Compound, Symmetry, System, Theory, Remark, Result
Hf20Ir5C4N6, I-4, -, ML-DFT (r2SCAN), -, estimated electronic band gap 0.00 eV
NaTaF6, R-3, Ta on Na's site, ML-r2SCAN with HSE06 band edges, further charges may be stable, acceptor ionization energy (0/−1) 7.56 eV